Rough figures, taken from calculations and perturbed at random

Q: What does approximate HSE06 hybrid DFT give for the (F_O + Vac_O) complex in periclase (MgO)?
A: The pairing energy for F_O^+ + Vac_O^2+ -> (F_O-Vac_O)^3+ (positive if bound) is -0.85 eV.

Q: What does approximate HSE06 hybrid DFT give for the (Hf_Zr + N_O) complex in monoclinic O2Zr?
A: The pairing energy for Hf_Zr^0 + N_O^2+ -> (Hf_Zr-N_O)^2+ (positive if bound) is -0.25 eV.

Q: What does approximate HSE06 hybrid DFT give for the (Sr_La + Y_La) complex in hexagonal La2O3 (space group P-3m1)?
A: The (-/0) CTL above the VBM is 0.59 eV.

Task: estimate the approximate HSE06 hybrid DFT result for the (B_Si + Ge_Si) complex in alpha-quartz O2Si (space group P3221).
Answer: pairing energy for B_Si^0 + Ge_Si^0 -> (B_Si-Ge_Si)^0 (positive if bound) 0.16 eV

Task: estimate the approximate HSE06 hybrid DFT result for the (B_Si + Vac_Ge) complex in zinc-blende Si0.5Ge0.5 (ordered alloy structure) (remark: B_Si–v_Ge(-1) can rearrange into a lower defect; B_Si–v_Ge(-2) can rearrange into a lower defect).
Answer: (2-/-) CTL above the VBM 0.56 eV

Task: estimate the approximate r2SCAN meta-GGA result for Vac_Zn-mediated Na_Zn diffusion in SeZn (space group F-43m) (zinc-blende, 3- charge state) (remark: The guest and the vacancy have formal charges of one sign, so they may repel, and be kept together only by the definition; In r2SCAN a form with the empty site further from the guest, or the host further rearranged, lies up to 0.2 eV below the lowest compact form; The r2SCAN search in 128 sites also met a path whose top is at only about 1.0 eV).
Answer: 3D migration energy barrier E_m 1.05 eV

Task: estimate the approximate HSE06 hybrid DFT result for the (Si_In + Si_In) complex in CuAu-I ordered In0.5Ga0.5As (ordered alloy structure).
Answer: pairing energy for neutral pair from neutral constituents (positive if bound) 0 eV

Q: What does approximate r2SCAN meta-GGA give for interstitial Zr (Zr_i) diffusion in AlLaO3 (space group R-3c) (rhombohedral, 4+ charge state) (remark: In r2SCAN a form with the displaced host atom further from the guest, or the host further rearranged, lies up to 0.5 eV below the lowest compact form)?
A: The 3D migration energy barrier E_m is 3.62 eV.

Task: estimate the approximate r2SCAN meta-GGA result for Zn migration by the interstitial mechanism in SrTiO3 (space group I4/mcm) (tetragonal, charge +2).
Answer: 3D migration energy barrier E_m 0.04 eV

Task: estimate the approximate HSE06 hybrid DFT result for interstitial C (C_i) diffusion in GaP (space group F-43m) (zinc-blende, neutral charge state).
Answer: 3D migration energy barrier E_m 1.19 eV

Task: estimate the approximate HSE06 hybrid DFT result for the (O_Se + Vac_W) complex in 2H-Se2W (space group P63/mmc).
Answer: pairing energy for Fermi energy at the conduction band edge (positive if bound) 0.7 eV

Q: What does approximate r2SCAN meta-GGA give for H migration by the interstitial mechanism in C (space group Fd-3m) (diamond-cubic, charge -1)?
A: The 3D migration energy barrier E_m is 2.56 eV.

Task: estimate the approximate HSE06 hybrid DFT result for interstitial N (N_i) diffusion in GeO2 (space group P3121) (α-quartz, 1- charge state).
Answer: 3D migration energy barrier E_m 2.3 eV

Task: estimate the approximate HSE06 hybrid DFT result for the (O_N + Vac_N) complex in w-AlN.
Answer: (-/0) CTL above the VBM 4.86 eV

Task: estimate the approximate r2SCAN meta-GGA result for interstitial Mn (Mn_i) diffusion in O3Sc2 (space group Ia-3) (bixbyite, 3+ charge state, unpaired electrons: 4).
Answer: 3D migration energy barrier E_m 0.68 eV

Q: What does approximate HSE06 hybrid DFT give for the (Ge_Si + Vac_N) complex in beta-N4Si3 (space group P63/m)?
A: The pairing energy for neutral pair from neutral constituents (positive if bound) is 1.18 eV.

Q: What does approximate HSE06 hybrid DFT give for Y on Ca's site next to a vacancy of F in CaF2 (space group Fm-3m)?
A: The (0/+) CTL above the VBM is 7.54 eV.

Task: estimate the approximate HSE06 hybrid DFT result for the (Al_Si + F_O) complex in O4SiZr (space group I41/amd).
Answer: (0/+) CTL above the VBM -0.47 eV

Q: What does approximate HSE06 hybrid DFT give for the (Li_Zn + Vac_O) complex in GaInO4Zn (space group P2/m) (ordered alloy structure)?
A: The pairing energy for neutral pair from neutral constituents (positive if bound) is 2.77 eV.

Task: estimate the approximate HSE06 hybrid DFT result for the (Ga_Zn + Li_Zn) complex in wurtzite OZn (remark: Li_Zn probably holds its hole too weakly here).
Answer: pairing energy for Ga_Zn^+ + Li_Zn^- -> (Ga_Zn-Li_Zn)^0 (positive if bound) 0.52 eV

Q: What does approximate HSE06 hybrid DFT give for Ba on Hf's site next to interstitial Cu in monoclinic HfO2 (space group P21/c)?
A: The pairing energy for Ba_Hf^2- + Cu_i^2+ -> (Ba_Hf-Cu_i)^0 (positive if bound) is 1.13 eV.

Task: estimate the approximate HSE06 hybrid DFT result for the (Si_Al + Te_As) complex in zinc-blende AlAs.
Answer: pairing energy for Fermi energy at mid-gap (positive if bound) -0.6 eV

Q: What does approximate r2SCAN meta-GGA give for interstitial Mg (Mg_i) diffusion in GaSb (space group F-43m) (zinc-blende, 2+ charge state)?
A: The 3D migration energy barrier E_m is 0.67 eV.

Task: estimate the approximate HSE06 hybrid DFT result for the (Hf_Y + Vac_O) complex in bixbyite O3Y2.
Answer: pairing energy for neutral pair from neutral constituents (positive if bound) -0.17 eV